Estimated by a model fitted to DFT

Q: What does ML-HSE06 give for a nearest-neighbor As_Ga–Be_Ga pair in zinc-blende GaAs [F-43m] (remark: shallow levels aren't counted)?
A: The charge-state transition level (-/0) referenced to the VBM is 1.09 eV.

Q: What does estimated HSE06 give for a nearest-neighbor Li_Al–W_Al pair in sapphire (Al2O3) (remark: shallow levels aren't counted)?
A: The charge-state transition level (0/+) referenced to the VBM is 3.41 eV.

Task: estimate the estimated HSE06 result for a nearest-neighbor Mg_Si–Cu_i pair in quartz (SiO2) [P3_221] (remark: shallow levels aren't counted).
Answer: charge-state transition level (0/+) referenced to the VBM 2.43 eV

Q: What does ML-predicted HSE06 give for a nearest-neighbor F_i–Si_i pair in Si-I (remark: shallow levels aren't counted)?
A: The charge-state transition level (-/+) referenced to the VBM is 0.96 eV.

Task: estimate the ML-HSE06 result for a nearest-neighbor Co_C–Li_i pair in 4H-SiC (remark: shallow levels aren't counted).
Answer: charge-state transition level (+/2+) referenced to the VBM 0.8 eV

Task: estimate the estimated HSE06 result for a nearest-neighbor W_Se–Zn_W pair in 2H-WSe2 (remark: shallow levels aren't counted).
Answer: charge-state transition level (3-/2-) referenced to the VBM 1.1 eV

Task: estimate the surrogate HSE06 result for a nearest-neighbor Sn_Si–Sr_Si pair in beta-Si3N4 (remark: shallow levels aren't counted).
Answer: charge-state transition level (0/+) referenced to the VBM 0.52 eV

Task: estimate the ML-HSE06 result for a nearest-neighbor K_Ge–Li_Ge pair in α-quartz GeO2 (remark: shallow levels aren't counted).
Answer: charge-state transition level (-/0) referenced to the VBM 2.27 eV

Q: What does ML-predicted HSE06 give for a nearest-neighbor B_Mg–Hf_Mg pair in B1 MgO (remark: shallow levels aren't counted)?
A: The charge-state transition level (0/+) referenced to the VBM is 5.48 eV.

Task: estimate the ML-predicted HSE06 result for a nearest-neighbor W_Ga–V_N pair in wurtzite GaN [P6_3mc] (remark: shallow levels aren't counted).
Answer: charge-state transition level (2+/3+) referenced to the VBM 1.05 eV

Task: estimate the estimated HSE06 result for a nearest-neighbor Mg_Sn–V_Sn pair in rutile SnO2 [P4_2/mnm] (remark: shallow levels aren't counted).
Answer: charge-state transition level (3-/2-) referenced to the VBM 2.77 eV

Task: estimate the ML-estimated HSE06 result for Nb on In's site next to interstitial H in bixbyite In2O3 [Ia-3] (remark: shallow levels aren't counted).
Answer: charge-state transition level (+/3+) referenced to the VBM 2.57 eV